Surrogate-model predictions

At the ML-r²SCAN+rVV10 level, a film of Pb(001) on Ti-ended Ti2AlN(0001) (remark: this method has passed no lab check, and failed one on pairs that react) shows an ideal work of separation of 2.64 J/m^2.
At the ML-r²SCAN+rVV10 level, Na2Se(111) (Fm-3m) with a ZrTe2(0001) (P-3m1) overlayer (remark: this method failed a lab check: work of separation) shows an ideal work of separation of 0.26 J/m^2.
According to ML-r²SCAN+rVV10, NbIr(101) (P4/mmm) with a NiAl(110) (Pm-3m) overlayer has an ideal work of separation of 3.84 J/m^2.
According to ML-r²SCAN+rVV10, ScGe(010) (Cmcm) with a C(0001) (P6_3/mmc) overlayer has an ideal work of separation of 0.53 J/m^2.